Estimated by a model fitted to DFT

{"formula": "α-quartz GeO2", "sg": "P3_121", "case": "Y_Ge–Nb_Ge", "xc": "ML-estimated hybrid DFT (HSE06)", "remark": "shallow levels aren't counted", "E(+2/+1) - E_VBM [eV]": 0.7}
{"formula": "alpha-Al2O3", "sg": "R-3c", "case": "K_i–B_Al", "xc": "ML-estimated hybrid DFT (HSE06)", "remark": "shallow levels aren't counted", "E(-1/-3) - E_VBM [eV]": 8.01}
{"formula": "HfZrO4", "sg": "Pc", "case": "B on Zr's site next to Ti on Hf's site, an ordered alloy", "xc": "ML-hybrid DFT (HSE06)", "remark": "shallow levels aren't counted", "E(-1/-2) - E_VBM [eV]": 3.95}
{"formula": "ceria (CeO2)", "case": "Mg_Ce–Be_Ce", "xc": "ML-predicted hybrid DFT (HSE06)", "remark": "shallow levels aren't counted", "E(+2/+1) - E_VBM [eV]": 0.61}
{"formula": "wurtzite AlN", "sg": "P6_3mc", "case": "P_N–Ga_Al", "xc": "estimated hybrid DFT (HSE06)", "remark": "shallow levels aren't counted", "E(+1/0) - E_VBM [eV]": 0.92}
{"formula": "2H-MoS2", "sg": "P6_3/mmc", "case": "Co_i–Li_Mo", "xc": "ML-estimated hybrid DFT (HSE06)", "remark": "shallow levels aren't counted", "acceptor ionization energy (0/-1) [eV]": 0.31}
{"formula": "monoclinic ZrO2", "sg": "P2_1/c", "case": "v_Zr–N_O", "xc": "ML-hybrid DFT (HSE06)", "remark": "shallow levels aren't counted", "E(-3/-5) - E_VBM [eV]": 3.14}
{"formula": "ZnGaInO4", "sg": "P2/m", "case": "O_Ga–Ga_Zn, ordered alloy", "xc": "estimated hybrid DFT (HSE06)", "remark": "shallow levels aren't counted", "E(+1/0) - E_VBM [eV]": 2.02}
{"formula": "alpha-quartz SiO2", "sg": "P3_221", "case": "Y_Si–C_Si", "xc": "ML-hybrid DFT (HSE06)", "remark": "shallow levels aren't counted", "acceptor ionization energy (0/-1) [eV]": 2.38}
{"formula": "hexagonal La2O3", "case": "Nb_La–Ge_La", "xc": "estimated hybrid DFT (HSE06)", "remark": "shallow levels aren't counted", "E(-3/-5) - E_VBM [eV]": 5.24}
{"formula": "diamond (C)", "case": "v_C–Mo_C", "xc": "ML-predicted hybrid DFT (HSE06)", "remark": "shallow levels aren't counted", "acceptor ionization energy (0/-1) [eV]": 2.99}
{"formula": "HfO2", "sg": "Pca2_1", "case": "N_i–v_Hf", "xc": "estimated hybrid DFT (HSE06)", "remark": "shallow levels aren't counted", "E(+1/-1) - E_VBM [eV]": 2.03}
{"formula": "diamond cubic Si", "case": "N_i–Co_i", "xc": "ML-estimated hybrid DFT (HSE06)", "remark": "shallow levels aren't counted", "E(+1/0) - E_VBM [eV]": 0.19}
{"formula": "4H-SiC", "sg": "P6_3mc", "case": "Sc_Si–Ca_C", "xc": "surrogate hybrid DFT (HSE06)", "remark": "shallow levels aren't counted", "E(+3/+2) - E_VBM [eV]": 0.2}
{"formula": "beta-Ga2O3", "sg": "C2/m", "case": "Li on Ga's site next to P on O's site", "xc": "ML-estimated hybrid DFT (HSE06)", "remark": "shallow levels aren't counted", "E(-2/-3) - E_VBM [eV]": 3.83}
{"formula": "ZnTe", "sg": "F-43m", "case": "Ag on Zn's site next to La on Zn's site", "xc": "ML-estimated hybrid DFT (HSE06)", "remark": "shallow levels aren't counted", "E(+1/0) - E_VBM [eV]": 0.03}
{"formula": "h-BN", "case": "O_i–Ba_B", "xc": "estimated hybrid DFT (HSE06)", "remark": "shallow levels aren't counted", "E(-1/-3) - E_VBM [eV]": 4.47}
{"formula": "zinc blende ZnSe", "case": "W_Zn–Al_Zn", "xc": "ML-hybrid DFT (HSE06)", "remark": "shallow levels aren't counted", "E(+2/+1) - E_VBM [eV]": 1.22}
{"formula": "wurtzite BeO", "sg": "P63mc", "case": "B on Be's site next to Ge on Be's site", "xc": "ML-estimated hybrid DFT (HSE06)", "remark": "shallow levels aren't counted", "E(+1/-1) - E_VBM [eV]": 6.95}
{"formula": "rutile SnO2", "sg": "P4_2/mnm", "case": "Mg_Sn–Be_Sn", "xc": "estimated hybrid DFT (HSE06)", "remark": "shallow levels aren't counted", "E(-1/-2) - E_VBM [eV]": 1.59}
{"formula": "cubic Y2O3", "sg": "Ia-3", "case": "Fe_i–Sb_Y", "xc": "estimated hybrid DFT (HSE06)", "remark": "shallow levels aren't counted", "E(0/-2) - E_VBM [eV]": 4.64}
{"formula": "rhombohedral LaAlO3", "sg": "R-3c", "case": "Li on Al's site next to Na on La's site", "xc": "ML-hybrid DFT (HSE06)", "remark": "shallow levels aren't counted", "E(+2/+1) - E_VBM [eV]": 0.12}
{"formula": "diamond-cubic Ge", "case": "Be_i–Ga_Ge", "xc": "ML-estimated hybrid DFT (HSE06)", "remark": "shallow levels aren't counted", "E(+1/-1) - E_VBM [eV]": 0.7}
{"formula": "beta-Si3N4", "case": "N_i–Nb_Si", "xc": "ML-hybrid DFT (HSE06)", "remark": "shallow levels aren't counted", "acceptor ionization energy (0/-1) [eV]": 3.42}